Values estimated by a neural network for materials that may not exist (not calculations).

Crystal; Space group; System; Theory; Result
Ac7Dy2Lu7O24; R-3m; temperature: 300; ML-DFT-r2SCAN; isotopically pure average lattice thermal conductivity at 300 K (r2SCAN, BTE) 2.4 W m-1 K-1
CsNdO2; #166; T = 300 K; ML-DFT-r2SCAN; κ_lat without phonon-isotope scattering 5 W m-1 K-1